Estimates, from a fitted model

For each compound: ML-estimated thermal conductivity [W/(cm K)]; ML-estimated average volume per atom [Å³]; ML-estimated melting point [kelvin]; ML-estimated elastic modulus E [GPa]; ML-estimated enthalpy of formation from the elements [eV/atom]
NaAg₅Se₃ | 0.00258 21.5 1100 35.7 -0.32
Bi₃Cr₈Ag₃NiO₂₈ | 0.0142 13.47 1100 81 -1.5
RhBr3 | 0.0196 25.5 730 35.1 -0.59
CaIrSe₃ | 0.0167 21.4 1400 78 -0.9
Cd₀.₉₉Zn₀.₀₁Te | 0.0407 33.1 1300 38.2 -0.51
K₃Cr₃Bi₂Se₉ | 0.0076 25.9 1100 50.0 -0.8
Zn0.2Mn0.8S | 0.0347 20.3 1600 57 -1.0
Sb₄S₃ | 0.0096 25.9 840 44.4 -0.21
Mg₂Ge₀.₉C₀.₁ | 0.0464 20.9 1400 108 -0.32
In1.84Ga0.16Se3 | 0.0108 28.0 1100 39.8 -0.64
Zr₂AlCu₃ | 0.149 15.77 1400 162 -0.34
Ge0.89Al0.11 | 0.139 21.8 800 94 -0.02
Mn0.7S0.3SiN2Yb0.02O0.03 | 0.093 12.53 1800 179 -1.0
Li₂TmFeCl₈ | 0.0127 22.9 720 29.4 -1.9
CdPbF₆ | 0.0254 15.49 860 31.1 -2.2
CaMg(GeO₃)₂ | 0.054 11.73 1700 154 -2.6